Crystal  Symmetry  Case  Theory  Remark  Result
amorphous Ni87C11Si2 oxynitride with 50% N  -  -  ML-r2SCAN+rVV10  a learned potential made the glass  formation energy per atom (E_form) -0.50 eV per atom
orthorhombic Pd₂B (101)/trigonal lanthanum oxide (0001)  -  -  ML-r2SCAN+rVV10  this method failed a lab check  interfacial work of separation 1.20 J/m²
β-Al1.25In0.5Ga0.25O3/β-Ga2O3 on β-Al1.5In0.5O3(−201)  -  -  an ML model of a dielectric-dependent hybrid+SOC  this method failed a lab check  E_c(β-Ga₂O₃) - E_c(β-Al₁.₂₅In₀.₅Ga₀.₂₅O₃) -0.66 eV
rhombohedral neodymium ferrite  R-3c  (11-20) surface  ML-r2SCAN+U  -  surface energy per unit area 1.25 J/m²